According to ML-r²SCANh, Li2Zn3Si3O10 (#15) has an enthalpy of formation of -2.5 eV per atom.